To the reader: each result here is what a machine-learned model estimates the named functional would give, not a calculation or measurement. Some random noise has been added.

The table lists the ML-estimated HSE06 pair binding strength (energy by which the neutral pair lies below its separate neutral constituents) for a pair of adjacent defects in α-Al2O3 comprising Sc at an interstitial site and Ru on the Al sublattice as about 3.8 eV.
Method: ML-estimated HSE06; property: binding energy (cost of moving the two defects far apart, all species neutral); structure: Bi on the O sublattice immediately neighbouring an interstitial S atom in rutile TiO2; value: about 1.7 eV.
The table lists the ML-estimated HSE06 pair binding energy for the nearest-neighbour pair of B at an interstitial site and Pd on the Si sublattice in SiO2 (P3221) (remark: all defects neutral) as 9.0 eV.
Note on a complex of the Ru adatom and a single P atom replacing S at nearest-neighbour separation in monolayer WS2 (remark: all defects neutral): binding energy with ML-estimated HSE06 is 2.8 eV.
ML-estimated HSE06 neutral-pair binding energy for the F-on-As substitution directly beside a single Se atom replacing As in AlAs (F-43m): 0.6 eV.
ML-estimated HSE06 | ZnSe with a single Ru interstitial sitting right next to the Li_Zn substitutional defect | pair binding strength (energy by which the neutral pair lies below its separate neutral constituents) | 2.79 eV
This section concerns Y substituting for Ge and substitutional Bi on the Ge site side by side in quartz-type GeO2, whose neutral-pair binding energy (positive when the pair is more stable than its separate neutral parts) in ML-estimated HSE06 is 4.7 eV.
What does ML-estimated HSE06 give for the defect-defect binding energy of an interstitial Fe atom next to the F-on-O substitution in polar orthorhombic HfO2 (remark: all defects neutral)? 0.4 eV.
For the In-on-Ti substitution with F at a site normally held by O as its nearest neighbour in TiO2 (P42/mnm), the ML-estimated HSE06 binding energy (drop in energy from two distant neutral defects to one neutral pair) is 3.2 eV.
Question: For the Na_i defect directly beside the Al_i defect in zinc-blende BAs, what is the binding energy (energy released when two neutral defects form a neutral pair) in ML-estimated HSE06? Answer: about 1.06 eV.
The table lists the ML-estimated HSE06 association energy (energy released on pairing, with all species neutral) for the Pt_Ga substitutional defect as a nearest neighbour of the Ta interstitial in Ga2O3 as 2.9 eV.
With the ML-estimated HSE06 functional, the binding energy (separated minus paired, all defects neutral) for the Ru interstitial and Bi substituting for O on neighbouring sites in SnO2 works out to 0.8 eV.
ML-estimated HSE06 binding energy (cost of moving the two defects far apart, all species neutral) for bulk 2H-WSe2 with one Te atom in place of a host Se atom sitting right next to C occupying one Se site: 0.6 eV.
For reference, the ML-estimated HSE06 pair binding strength (energy by which the neutral pair lies below its separate neutral constituents) for the first-neighbour pair formed by Re substituting for Mo and Sc on the Mo sublattice in monolayer MoS2 is 0.97 eV.
The defect-pair binding energy (all species neutral, positive for attraction) obtained with ML-estimated HSE06 for the nearest-neighbour pair of a single N adatom and a single Se atom replacing S in monolayer MoS2 is -0.4 eV.
For In on the Si sublattice and an interstitial Co atom in adjacent positions in the 4H-SiC lattice, the pair binding strength (energy by which the neutral pair lies below its separate neutral constituents) expected from ML-estimated HSE06 is 2.3 eV.
System: Ca on the Ga sublattice in the first coordination shell of interstitial Ta in crystalline InGaZnO4, with Ga and Zn ordered in rows; functional: ML-estimated HSE06; pairing energy (isolated neutral defects minus neutral pair, positive if bound): 3.99 eV.
For interstitial Sc in the first coordination shell of Ca occupying one Ti site in rutile TiO2, we find the ML-estimated HSE06 neutral-state binding energy to be 4.35 eV.
